Machine-learning estimates, not calculations

AuCu3-type TmIn₃(110)/TaN(101̄0) [P6̄m2] was studied in ML-estimated r2SCAN+rVV10, where its work of separation per unit area equals 1.85 J/m^2. P42/nmc ZrO2(001) on R-3 ZnGeO3(0001) was studied in ML-estimated r2SCAN+rVV10, where its work of separation per unit area equals 0.77 J/m^2. Within ML-estimated r2SCAN+rVV10, Ga(010) on V-ended V3Si(001) (A15 structure) (remark: this method has passed no lab check, and failed one on pairs that react) is found to have an interface separation energy of 3.54 J/m^2. cubic ZrC(100)/cubic SrHg(110) was studied in ML-estimated r2SCAN+rVV10, where its work of separation per unit area equals 1.5 J/m^2. Within ML-estimated r2SCAN+rVV10, NiAs-type RhTe(101̄1)/orthorhombic Ag₃PSe₄(010) (remark: this method failed a lab check: work of separation) is found to have a work of separation per unit area of 0.93 J/m^2. Within ML-estimated r2SCAN+rVV10, Rh(001) on rock salt-type HfC(110) (remark: this method has passed no lab check, and failed one on pairs that react) is found to have an interface separation energy of 5.36 J/m^2. Within ML-estimated r2SCAN+rVV10, Pm-3m TiIr3(111) on R-3 MgPdF6(0001) (remark: this method failed a lab check: work of separation) is found to have a work of separation per unit area of 3.5 J/m^2. Within ML-estimated r2SCAN+rVV10, Ca(111) on ζ-Fe2N-type W₂C(101) (remark: this method has passed no lab check, and failed one on pairs that react) is found to have an interface separation energy of 2.48 J/m^2. rhombohedral GaF₃(011̄2)/rhombohedral MgCN₂(011̄2) was studied in ML-estimated r2SCAN+rVV10, where its work of separation per unit area equals 0.77 J/m^2. Within ML-estimated r2SCAN+rVV10, cubic TiW(100) [bcc (100)]/WC-type MoP(101̄0) is found to have a work of separation per unit area of 4.81 J/m^2. Within ML-estimated r2SCAN+rVV10, fluorite-type HgF₂(111)/cubic GaAs(111)A is found to have a work of separation per unit area of 2.07 J/m^2. Within ML-estimated r2SCAN+rVV10, Pb(111) on wolframite-type ZnWO₄(010) (remark: this method failed a lab check: a work of adhesion's change between two substrates) is found to have an interface separation energy of 0.47 J/m^2. Within ML-estimated r2SCAN+rVV10, cubic Pd₃Sn(110)/rhombohedral LiRhO₂(101̄4) (remark: this method failed a lab check: work of separation) is found to have a work of separation per unit area of 1.88 J/m^2. L10 MnPt(110)/monoclinic InTaO₄(111̄) was studied in ML-estimated r2SCAN+rVV10 (remark: this method failed a lab check: work of separation), where its work of separation per unit area equals 1.47 J/m^2. Within ML-estimated r2SCAN+rVV10, tetragonal Zr₃Ge(100)/cubic CdF₂(110) (remark: this method failed a lab check: work of separation) is found to have a work of separation per unit area of 3.16 J/m^2. Within ML-estimated r2SCAN+rVV10, body-centered tetragonal In(101)/L12 NbRh₃(100) is found to have a work of separation per unit area of 3.55 J/m^2. hexagonal MoN(112̄0)/trigonal GeO₂(101̄0) was studied in ML-estimated r2SCAN+rVV10 (remark: this method failed a lab check: work of separation), where its work of separation per unit area equals 3.3 J/m^2. α-W(110)/tetragonal Ga₂AsP(001) [zincblende (100)] was studied in ML-estimated r2SCAN+rVV10 (remark: this method failed a lab check: work of separation), where its work of separation per unit area equals 2.79 J/m^2. Within ML-estimated r2SCAN+rVV10, fluorite-type NiSi₂(110)/cubic ScSb(100) is found to have a work of separation per unit area of 1.15 J/m^2. CrB-type TaB(001)/tetragonal Nb₃B₂(110) was studied in ML-estimated r2SCAN+rVV10, where its work of separation per unit area equals 5.96 J/m^2. orthorhombic Fe₃Al₂Si₄(021)/fcc Au(110) was studied in ML-estimated r2SCAN+rVV10, where its work of separation per unit area equals 2.84 J/m^2. Within ML-estimated r2SCAN+rVV10, Pm-3m BaMoO3(110) on R-3 CaSnF6(01-12) (remark: this method failed a lab check: work of separation) is found to have a work of separation per unit area of 1.35 J/m^2. tetragonal CoGa₃(100)/tetragonal MgF₂(110) was studied in ML-estimated r2SCAN+rVV10 (remark: this method failed a lab check: work of separation), where its work of separation per unit area equals 0.58 J/m^2. orthorhombic NiGe(101)/α-Ta(111) was studied in ML-estimated r2SCAN+rVV10, where its work of separation per unit area equals 4.33 J/m^2. Within ML-estimated r2SCAN+rVV10, rhombohedral RbHoS₂(0001)/orthorhombic Ca₃GeO(110) is found to have a work of separation per unit area of 0.37 J/m^2. Pnnm PtGe2(101) on P4/nmm BiOI(001) was studied in ML-estimated r2SCAN+rVV10 (remark: this method failed a lab check: work of separation), where its work of separation per unit area equals 0.38 J/m^2. Sb(0001) on B-ended ReB2(0001) (rhenium diboride structure) was studied in ML-estimated r2SCAN+rVV10 (remark: this method has passed no lab check, and failed one on pairs that react), where its interface separation energy equals 0.47 J/m^2. Within ML-estimated r2SCAN+rVV10, orthorhombic Ta₅B₆(010)/pyrochlore Bi₂Ir₂O₇(100) is found to have a work of separation per unit area of 2.47 J/m^2. Within ML-estimated r2SCAN+rVV10, cubic Mo₃Ga(111)/trigonal HfTe₂(0001) is found to have a work of separation per unit area of 1.76 J/m^2. Within ML-estimated r2SCAN+rVV10, orthorhombic Ag₃Sn(001)/hexagonal LiPd(101̄1) is found to have a work of separation per unit area of 2.11 J/m^2. Os(0001) on Mo-ended SrMoO3(001) (cubic perovskite structure) was studied in ML-estimated r2SCAN+rVV10 (remark: this method has passed no lab check, and failed one on pairs that react), where its interface separation energy equals 2.93 J/m^2. Within ML-estimated r2SCAN+rVV10, tetragonal ZnSiAs₂(110)/cubic InSb(110) is found to have a work of separation per unit area of 0.69 J/m^2.